| formula | symmetry | system | functional | 50% quantile of the κL-weighted phonon frequency distribution [cm-1] |
|---|---|---|---|---|
| V2Se3O12 | C2/c | at a temperature of 300 K | ML-r²SCAN+U | 48.3 |